These calculated values have been blurred a little, so none is exact

Formula; Space group; System; Method; Remark; Result
zircon-type HfSiO4; I41/amd, tetragonal; V_O-mediated C_O diffusion, charge state 0; approximate DFT-r2SCAN; In r2SCAN a form with the empty site further from the guest, or the host further rearranged, lies up to 0.8 eV below the lowest compact form; migration energy barrier along the [1 0 0] direction 2.24 eV
ferroelectric orthorhombic HfO2; -; Al-vacancy pair (Al_Hf–V_O); approximate DFT-HSE06; -; (+2/+1) charge transition level above the VBM 0.98 eV